ML-r2SCAN+rVV10 gives a-In30.7Zn9.1Sn1.7O58.5 (remark: a learned potential made the glass) a Young modulus of 107 GPa.

ML-r2SCAN+rVV10 predicts that amorphous Ta51Nb42W7 oxide (remark: a learned potential made the glass) has a Young modulus of 72 GPa.

ML-r2SCAN gives amorphous Co70Ta15Si15 (remark: a learned potential made the glass; the modulus is about 15% above a fully relaxed glass's) a Young modulus of 179 GPa.

ML-r2SCAN+rVV10 gives amorphous La87B13 oxide (remark: a learned potential made the glass) a Young modulus of 76 GPa.

ML-r2SCAN predicts that amorphous B59Ta41 (remark: a learned potential made the glass; the modulus is about 15% above a fully relaxed glass's) has a Young modulus of 295 GPa.

ML-r2SCAN+rVV10 gives a-InGeSe (atomic ratio In:Ge:Se = 3:2:95) (remark: a learned potential made the glass) a Young modulus of 12.4 GPa.

ML-r2SCAN+rVV10 predicts that a-Ge19Si14.3O66.7 (remark: a learned potential made the glass) has a Young modulus of 53 GPa.

ML-r2SCAN+rVV10 gives amorphous Na63Nb37 oxide (remark: a learned potential made the glass) a Young modulus of 46.4 GPa.

ML-r2SCAN+rVV10 gives a-PbSe (atomic ratio Pb:Se = 6:94) (remark: a learned potential made the glass) a Young modulus of 12.6 GPa.

ML-r2SCAN+rVV10 predicts that amorphous As11Nb62Se27 (remark: a learned potential made the glass) has a Young modulus of 107 GPa.

ML-r2SCAN+rVV10 gives a-SnTeSe (atomic ratio Sn:Te:Se = 24:37:39) (remark: a learned potential made the glass) a Young modulus of 20.6 GPa.

ML-r2SCAN+rVV10 predicts that amorphous Ge17Te22Se42S19 (remark: a learned potential made the glass) has a Young modulus of 15.0 GPa.

ML-r2SCAN+rVV10 predicts that amorphous Ti72H20Cu8 at 1.881 g/cm³ (remark: a learned potential made the glass) has a Young modulus of 94 GPa.

ML-r2SCAN+rVV10 predicts that amorphous Zn52Ge33Sn15 oxide (remark: a learned potential made the glass) has a Young modulus of 90 GPa.

ML-r2SCAN predicts that ScNbB metallic glass (atomic ratio Sc:Nb:B = 54:38:8) (remark: a learned potential made the glass; the modulus is about 15% above a fully relaxed glass's) has a Young modulus of 67 GPa.

ML-r2SCAN+rVV10 predicts that a-Hf17.4La17.4Pb2.2O63 (remark: a learned potential made the glass) has a Young modulus of 98 GPa.

ML-r2SCAN+rVV10 gives amorphous Bi57Si43 oxide (remark: a learned potential made the glass) a Young modulus of 55 GPa.

ML-r2SCAN predicts that amorphous Co64Ge24Ni12 (remark: a learned potential made the glass; the modulus is about 15% above a fully relaxed glass's) has a Young modulus of 133 GPa.

ML-r2SCAN+rVV10 gives a-SnGeTe (atomic ratio Sn:Ge:Te = 7:16:77) (remark: a learned potential made the glass) a Young modulus of 21.0 GPa.

ML-r2SCAN+rVV10 predicts that a-B–Si–La–O–N (29 at.% B, 9.8 at.% Si, 2 at.% La, 44.9 at.% O and 14.2 at.% N) (remark: a learned potential made the glass) has a Young modulus of 59 GPa.

ML-r2SCAN+rVV10 gives amorphous Mo39Hf31Mg30 oxide (remark: a learned potential made the glass) a Young modulus of 87 GPa.

ML-r2SCAN predicts that amorphous La40P43B17 (remark: a learned potential made the glass; the modulus is about 15% above a fully relaxed glass's) has a Young modulus of 60 GPa.

ML-r2SCAN+rVV10 gives a-TaSiS (atomic ratio Ta:Si:S = 24:12:64) (remark: a learned potential made the glass) a Young modulus of 34.2 GPa.

ML-r2SCAN+rVV10 gives a-P–Sr–Ca–O–N (25.1 at.% P, 9.3 at.% Sr, 4.3 at.% Ca, 31.3 at.% O and 30.1 at.% N) (remark: a learned potential made the glass) a Young modulus of 83 GPa.